Compound & Symmetry & System & Functional & Median lifetime of heat-carrying phonons [ps] \\
\hline
K2Rb3CaCdBi3 & R-3m & T/K = 300 & ML-r2SCAN+rVV10 & 10.7 \\
SrNi3(CO3)4 & C2 & T/K = 300 & ML-r2SCAN+U & 2.98 \\
Cd3Ga2Co3As3S9 & P4/n & T/K = 300 & ML-r2SCAN & 31.5 \\
CaSrMgAsP & Cmc21 & at 300 K & ML-r2SCAN+rVV10 & 12.2 \\
TiAt2 & P-3m1 & T/K = 300 & ML-r2SCAN+rVV10 & 18.4 \\
Rb3InAs2 & C2/c & T/K = 300 & ML-r2SCAN+rVV10 & 6.3 \\
InAsO3 & R3m & T/K = 300 & ML-r2SCAN & 22.1 \\
Ga2Te2S & Cc & T/K = 300 & ML-r2SCAN & 34.2 \\
SrSeO4 & I41/a & T/K = 300 & ML-r2SCAN & 5.0 \\
DyLaO3 & Pnma & T/K = 300 & ML-r2SCAN & 6.9 \\
HfTiO4 & P1 & at 300 K & ML-r2SCAN & 8.7 \\
Mg2SnSiP4 & I-4 & T/K = 300 & ML-r2SCAN & 67 \\
Ca2ZnNP & Cmc21 & T/K = 300 & ML-r2SCAN+rVV10 & 8.6 \\
NaZnPO4 & R-3m & at 300 K & ML-r2SCAN+U & 3.53 \\
MgCo2F6 & R-3 & T/K = 300 & ML-r2SCAN+U & 7.7 \\
Al7InSi8Te8 & Ama2 & at 300 K & ML-r2SCAN+rVV10 & 22.4 \\